# Output of a DFT surrogate for materials that may not exist (not calculations)

With ML-DFT (r2SCAN), we obtain for LaMnCo3Sb4Au (P-4m2) an ε2 at 0.5 eV excluding the intraband (Drude) term of 38.
With ML-r2SCAN+rVV10, we obtain for the interface between Ru(0001) and LaGaO3(120) an interface spacing of 1.6 Å.
With ML-r2SCAN+rVV10 and r2SCAN, we obtain for Ca6TeS5 (C2/m) an αh of 1.7.
With ML-DFT (r2SCAN), we obtain for Hf3Mn3O8 (R-3m) a degree of spin polarization of the current of -74 %.
With ML-r2SCAN and HSE06, we obtain for Nd3MnAlO7 (P63) an intensity of the strongest infrared line of 1516 km/mol.
With ML-r2SCAN+rVV10, we obtain for Ge(SeO3)2 (R3) a cohesive energy with SOC of 4.0 eV/atom.
With ML-DFT (r2SCAN), we obtain for YCo2CuB (P4/mmm) a ρλ product along the best axis of 22 ×10⁻¹⁶ Ω m².
With ML-DFT (r2SCAN), we obtain for Cu2SnTe3 (Imm2) a μ0M of 0.01 T.